# Predictions of a model fitted to DFT for materials that may not exist

LaZnInPd [Amm2]
functional: ML-r²SCAN, quasi-harmonic to first order
r2SCAN-calculated average linear thermal expansivity at T = 300 K: 15.6 ×10⁻⁶ K⁻¹

Ca5SnCl12 [C2/m]
functional: ML-r²SCAN+rVV10
electron band mass: 1.66 m_e

Rb4In2TeSeS2 [P-1]
functional: ML-G0W0 with spin-orbit coupling
estimated band-gap energy: 2.87 eV

HfFe3Ni12 [P4/mmm], (001)-oriented surface
functional: ML-r²SCAN
surface energy per unit area: 2.49 J m⁻²